Values estimated by a neural network for materials that may not exist (not simulated directly)

AgS [Pbca]
functional: ML-r2SCAN meta-GGA
predicted Eg: 0.7 eV

non-crystalline AlPBOx (Al:P:B = 39:31:30)
functional: ML-r2SCAN with HSE06's shift
remark: a learned potential made the glass; this method failed a lab check
predicted Tauc bandgap Eg: 7.3 eV